crystal & space group & system & method & remark & result \\
\hline
monoclinic BaRh2Zn9 & C2/c, no. 15 & - & ML-r²SCAN & - & formation energy from the elements -0.31 eV atom⁻¹ \\
NbO2 & R3m & O migration by the vacancy mechanism, path: the easiest & ML-r2SCAN+rVV10 on a learned potential's paths & - & activation barrier for hopping 1.05 eV \\
Li2ZrZnIn2PdSe8 & P-1 & Fe on Zr's site & ML-r2SCAN with HSE06 band edges & further charges may be stable & (1+/0) thermodynamic transition level above the valence band edge 0.32 eV \\
Pnma LaScO3(100) on a P63/mmc MoTe2(0001) substrate & - & - & ML-r2SCAN+rVV10 with HSE06 band edges & - & VBO (LaScO3 relative to MoTe2) -1.81 eV \\
orthorhombic Sc4Zr2Ti3Fe19 & Pmmm, no. 47 & - & ML-r²SCAN & - & modulus of elasticity in shear 74 GPa \\
amorphous As25Sc6S55Se14 & - & - & ML-r²SCAN & a learned potential made the glass & zero-frequency dielectric constant 9.2 \\
monoclinic FeNiBPW2 & Cm, no. 8 & - & ML-r²SCAN & - & predicted band gap 0.00 eV \\
TiReSi2 & Pnma & (010) surface & ML-GGA-PBEsol & - & work function φ 4.40 eV \\
Cu(001)/YF3(111) (β-YF3 type) interface & - & - & ML-r2SCAN+rVV10 with HSE06 band edges & - & electron barrier height 4.02 eV \\
film of Pnma SrHfO3(010) on P63/mmc MoSe2(0001) & - & - & ML-r2SCAN+rVV10 & this method failed a lab check & work of interfacial separation 0.53 J m⁻² \\
amorphous AlHfLaTiOx (Al:Hf:La:Ti = 84:7:5:4) & - & - & ML-r²SCAN & a learned potential made the glass & zero-frequency dielectric constant 10.8 \\
trigonal NaCaInF6 & P-31c, no. 163 & - & ML-HSE & - & predicted band gap 7.79 eV \\
amorphous Al2O3 with a crystalline ReN metal gate, with 4.5 O/nm² at the interface & - & - & ML-r²SCAN & a learned potential made the glass; this method failed a lab check & effective work function 5.41 eV \\
rhombohedral Co2Ni6Cu3 & R-3m, no. 166 & - & ML-r²SCAN & - & plasma frequency 6.34 eV \\
rhombohedral Sc6Se5 & R3m, no. 160 & - & ML-GGA-PBEsol & - & ρ(300 K) 113 μΩ cm \\
Al3Sc(111)/MoB(112) (α-MoB type) interface & - & - & ML-r2SCAN+rVV10 & this method failed a lab check & work of separation (WoS) 3.25 J m⁻² \\